# Values estimated by a neural network for known or invented materials

[ML-r²SCAN, quasi-harmonic to first order] MnCu6Al5 in Cmmm, orthorhombic: αV/3 at 300 K (r2SCAN) = 16.1 ppm/°C
[ML-r2SCAN] AlC in C2/m, monoclinic: direction-averaged coefficient of linear thermal expansion (CLTE) at 300 K = 5.6 ppm/°C
[ML-r²SCAN+rVV10, quasi-harmonic to first order] Ag16GaAs15 in I-43m, cubic: αV/3 at 300 K (r2SCAN) = 14.4 ppm/°C
[ML-r2SCAN] Ba2CaB6O12 in R-3: direction-averaged coefficient of linear thermal expansion (CLTE) at 300 K = 11.2 ppm/°C
[ML-r²SCAN+rVV10, quasi-harmonic to first order] BaCu2Ni2Sb4 in P21/m, monoclinic: αV/3 at 300 K (r2SCAN) = 15.6 ppm/°C
[ML-r²SCAN, quasi-harmonic to first order] BaPd2Sb2 in P21/m, monoclinic: αV/3 at 300 K (r2SCAN) = 15.0 ppm/°C
[ML-r²SCAN, quasi-harmonic to first order] Ba4MnGa3Fe9Pt12 in Im-3m, cubic: αV/3 at 300 K (r2SCAN) = 12.5 ppm/°C
[ML-r²SCAN, quasi-harmonic to first order] CaGe2Cl6 in Pa-3, cubic: αV/3 at 300 K (r2SCAN) = 29.8 ppm/°C
[ML-r²SCAN, quasi-harmonic to first order] Ca6Ga18Pd5W in P4mm, tetragonal: αV/3 at 300 K (r2SCAN) = 15.3 ppm/°C
[ML-r²SCAN, quasi-harmonic to first order] TaTi4Al15C9 in P3m1: αV/3 at 300 K (r2SCAN) = 7.5 ppm/°C
[ML-r2SCAN] Al7Si4CN11 in P4/mbm: direction-averaged coefficient of linear thermal expansion (CLTE) at 300 K = 2.5 ppm/°C
[ML-r²SCAN+rVV10, quasi-harmonic to first order] Y3La3Pt4 in R-3, rhombohedral: αV/3 at 300 K (r2SCAN) = 10.8 ppm/°C
[ML-r²SCAN, quasi-harmonic to first order] Zn12Ga3Co4 in I4/m, tetragonal: αV/3 at 300 K (r2SCAN) = 17.2 ppm/°C
[ML-r²SCAN, quasi-harmonic to first order] ErGa3Co3Ge6 in P6/mmm: αV/3 at 300 K (r2SCAN) = 12.3 ppm/°C
[ML-r²SCAN, quasi-harmonic to first order] Y2CuS4 in P21/m, monoclinic: αV/3 at 300 K (r2SCAN) = 14.1 ppm/°C
[ML-r²SCAN, quasi-harmonic to first order] SrCa2Si3O9 in C2/c, monoclinic: αV/3 at 300 K (r2SCAN) = 9.9 ppm/°C
[ML-r²SCAN, quasi-harmonic to first order] K8Pu3Pt8O26 in P21, monoclinic: αV/3 at 300 K (r2SCAN) = 8.8 ppm/°C
[ML-r²SCAN, quasi-harmonic to first order] Cr5Co24 in I-43m, cubic: αV/3 at 300 K (r2SCAN) = 12.5 ppm/°C
[ML-r²SCAN, quasi-harmonic to first order] Sr2Pt3O8 in R-3m: αV/3 at 300 K (r2SCAN) = 4.8 ppm/°C
[ML-r²SCAN, quasi-harmonic to first order] Y2Sc4Ge6O21 in C2/m: αV/3 at 300 K (r2SCAN) = 2.9 ppm/°C
[ML-r2SCAN] AgAlS2 in I-42d, tetragonal: direction-averaged coefficient of linear thermal expansion (CLTE) at 300 K = 6.3 ppm/°C
[ML-r²SCAN, quasi-harmonic to first order] SrNdAl3O7 in Cmm2: αV/3 at 300 K (r2SCAN) = 6.8 ppm/°C
[ML-r2SCAN] Ba2ZnGa4Si3 in Cmmm, orthorhombic: direction-averaged coefficient of linear thermal expansion (CLTE) at 300 K = 17.7 ppm/°C
[ML-r²SCAN, quasi-harmonic to first order] Ta12Pd3AuC8 in C2/m, monoclinic: αV/3 at 300 K (r2SCAN) = 6.3 ppm/°C
[ML-r²SCAN, quasi-harmonic to first order] Y2NiAl in Amm2, orthorhombic: αV/3 at 300 K (r2SCAN) = 11.6 ppm/°C
[ML-r2SCAN] KAl3GaGe4 in P63mc, hexagonal: direction-averaged coefficient of linear thermal expansion (CLTE) at 300 K = 12.2 ppm/°C
[ML-r²SCAN, quasi-harmonic to first order] Lu3BiO6 in R-3, rhombohedral: αV/3 at 300 K (r2SCAN) = 6.9 ppm/°C
[ML-r2SCAN] ScSn6Te9PtS in P213, cubic: direction-averaged coefficient of linear thermal expansion (CLTE) at 300 K = 16.5 ppm/°C
[ML-r²SCAN, quasi-harmonic to first order] MgSc2Al6Ga6Ni2 in Cm, monoclinic: αV/3 at 300 K (r2SCAN) = 14.5 ppm/°C
[ML-r²SCAN, quasi-harmonic to first order] LaPd2Zn in Pnma: αV/3 at 300 K (r2SCAN) = 14.4 ppm/°C
[ML-r²SCAN, quasi-harmonic to first order] Sc3AgH in Pm-3m, cubic: αV/3 at 300 K (r2SCAN) = 10.8 ppm/°C
[ML-r²SCAN+rVV10, quasi-harmonic to first order] Sn3Si in Pm-3m, cubic: αV/3 at 300 K (r2SCAN) = 18.1 ppm/°C